Estimated by a model fitted to DFT

3C-SiC, diffusion of Si-site Mn via Si vacancies, 2+ charge state / ML-estimated r²SCAN / migration barrier 5.79 eV
Al2O3 (C2/m), C migration by the interstitial mechanism, θ-phase, charge +2 / surrogate r²SCAN / migration barrier 1.2 eV
monoclinic HfO2, B diffusing interstitially, 1- charge state / ML-r²SCAN / migration barrier 1.66 eV